At the ML-r2SCAN+rVV10 level, non-crystalline GeO$_2$-Ta$_2$O$_5$-La$_2$O$_3$ (molar ratio 82.4:12.4:5.3) (remark: a learned potential made the glass) shows a density (d) of 5.0 g cm⁻³.